Ge0.375Si0.625–GaP0.875As0.125 heterointerface (substrate: In0.25Ga0.75P(001)); ML-HSE06+SOC (remark: this method failed a lab check); hole barrier from the first layer into the second: 0.39 eV
Ca2GaNbN4 (I-4); ML-DFT (r2SCAN); shear modulus: 35.8 GPa
(041) orthorhombic Cu3Pt7Au2 surface (C222_1); ML-DFT (r2SCAN); surface energy: 1.55 J/m2
Li2ZnSiTe4 (I-42m); ML-r²SCAN+rVV10; mean lattice thermal conductivity with one isotope of each element at 300 K by the Boltzmann equation in r2SCAN: 6.1 W/(m K)
hexagonal Co3O (P6_3/mmc); ML-DFT (r2SCAN); formation energy: -0.29 eV/atom
largely disordered CdSc electrode on a-Al2O3; ML-DFT (r2SCAN) (remark: a learned potential made the glass; this method failed a lab check); effective work function: 3.41 eV
triclinic ordered Hf0.875Zr0.125O2 (P-1), native Hf interstitial (Hf(i)); ML-DD-RSH-CAM (remark: further charges may be stable); transition level above valence band (+1/0): 5.54 eV
amorphous SiO2/HfO2 with a mixed-oxide dipole layer (75% Ce, 25% Gd); ML-DFT (r2SCAN) (remark: a learned potential made the glass; this method failed a lab check; the HfO2 is largely crystalline); threshold shift: -0.478 V